Approximate values from a learned model for possibly hypothetical materials (not first-principles results)

orthorhombic Gd₂GeO₂S₃ in Pnma
functional: ML-r²SCAN + spin-orbit coupling
magnitude of the conduction-band spin splitting: 0.0 meV

monoclinic Ag₂CdSnTe₄ in Pc
functional: ML-HSE06 hybrid DFT
clamped-ion polarisability: 46.3 Å³ per formula unit

rhombohedral Cs₂LaNi₃F₁₂ in R3̄m
functional: ML-r2SCAN meta-GGA
650 nm reflectance: 5.0 %

triclinic KBi₂Cl₇ in P1̄
functional: ML-HSE06 hybrid DFT
predicted band gap with SOC: 3.54 eV

tetragonal RbTlH₄ in I4/mcm
functional: ML-HSE06 hybrid DFT
predicted minimum vertical band gap in the presence of SOC: 3.83 eV

orthorhombic Cr₄Zn in Cmc2₁
functional: ML-vdW-DF-cx
atomic volume: 11.9 Å³ per atom

monoclinic Nd₃Mg₂Cu₅Sn₄Au in P2/m
functional: ML-r2SCAN meta-GGA
resistivity–mean free path product along the worst axis: 32.4 ×10⁻¹⁶ Ω m²

La2YCrS6 in P63/mmc
functional: ML-r²SCAN and r²SCAN+rVV10
R (below E_g): 0.209

monoclinic BaSc₂Si₃O₁₀ in P2₁/m
functional: ML-r2SCAN meta-GGA
Debye temperature θ_D from the average phonon frequency: 878 K

monoclinic CuInTeS in Cc
functional: ML-r2SCAN meta-GGA
DOS effective mass m_d* of the conduction band: 0.078 m₀

tetragonal GaHfSbO₆ in P4₂nm, for T = 300 K
functional: ML-r2SCAN meta-GGA
c-axis phonon thermal conductivity k_ph: 12.8 W/mK

ScPt(110) (Pm3̄m) contact on Cu₃TaSe₄(110) (P4̄3m)
functional: ML-r²SCAN+rVV10 with HSE06 band edges
remark: this method failed a lab check
p-type barrier height: 1.60 eV

monoclinic Y₄PtAsS₂ in P2/m
functional: ML-r2SCAN meta-GGA
smallest principal plasma frequency: 2.36 eV

triclinic K₃Al₂In₃Rh₁₂O₂₇ in P1
functional: ML-r2SCAN meta-GGA
(e_31,f²/ε)_max: 1.90 GPa

hexagonal Mn₄ZnAlC₂ in P6̄m2
functional: ML-r2SCAN meta-GGA
interband part of Im ε(ω) at a photon energy of 1.25 eV: 29.1

monoclinic Zr₄BeFe₃As₈ in Pm
functional: ML-r2SCAN meta-GGA
highest infrared-active longitudinal optical mode frequency: 444 1/cm